Surrogate-model predictions

## K(110)–TiSi(110) (FeB type) interface
estimated r²SCAN+rVV10 results
remark: this method has passed no lab check, and failed one on pairs that react
work of interfacial separation per unit area: 0.94 J m-2

## Cs2SnCl6(100) (Fm-3m)/La2SiO5(100) (P21/c) interface
estimated r²SCAN+rVV10 results
interface separation energy: 0.35 J m-2

## AlSb(111)A (F-43m)/BN(111)B (F-43m) interface
estimated r²SCAN+rVV10 results
interface separation energy: 1.71 J m-2

## TiAl3(112) (I4/mmm)/Zr9S2(101) (I41/amd) interface
estimated r²SCAN+rVV10 results
interface separation energy: 2.84 J m-2

## P63/mmc Mo2GaC(0001) on P63/mmc Hf(10-10)
estimated r²SCAN+rVV10 results
interface separation energy: 4.91 J m-2

## P6/mmm YB2(11-20) on Fm-3m PrH2(111)
estimated r²SCAN+rVV10 results
interface separation energy: 1.6 J m-2

## ZrW2(100) (Fd-3m)/Mn2Au(001) (I4/mmm) interface
estimated r²SCAN+rVV10 results
interface separation energy: 4.49 J m-2

## AlGaAs2(100) (P-4m2) [zincblende (110)]/SiO2(100) (P41212) interface
estimated r²SCAN+rVV10 results
interface separation energy: 1.58 J m-2

## ZnSe(111)B (F-43m)/BaH2(001) (Pnma) interface
estimated r²SCAN+rVV10 results
interface separation energy: 1.46 J m-2

## Fd-3m LaNi2(110) on Pm-3m BaSnO3(100)
estimated r²SCAN+rVV10 results
remark: this method failed a lab check: work of separation
interface separation energy: 2.98 J m-2

## Ta(110)–MoB(110) (α-MoB type) interface
estimated r²SCAN+rVV10 results
remark: this method has passed no lab check, and failed one on pairs that react
work of interfacial separation per unit area: 4.69 J m-2

## Tc(10-10) (P63/mmc)/SrAg5(11-21) (P6/mmm) interface
estimated r²SCAN+rVV10 results
interface separation energy: 2.6 J m-2